These calculated values have been blurred a little, so none is exact

| crystal | system | theory | remark | E_C − ε(-2/-3) [eV] |
|---|---|---|---|---|
| monoclinic HfO2 | C_O-W_Hf complex | approximate HSE06 | C_O–W_Hf can rearrange into a lower defect | 0.5 |